Machine-learning estimates, not calculations

{"compound": "ilmenite-type calcium stannate (01-12)/calcium fluoride (110) interface", "method": "surrogate r2SCAN+rVV10", "ideal work of separation [J/m2]": 1.08}